# Learned estimates of DFT results

We ran ML-r2SCAN+rVV10 on amorphous Sn45Zn44Zr11 oxide (remark: a learned potential made the glass) and found that its energy of formation from the elements is -1.93 eV atom⁻¹.
We ran ML-DD-r2SCANH with spin-orbit coupling on ErNbO4 (Cmc21) (remark: 4f levels left out) and found that its estimated band gap is 5.36 eV.